RbMn(SeO4)2 [C2/m] by ML-r2SCAN meta-GGA (remark: without LO-TO splitting) => top zone-centre optical mode 968 cm-1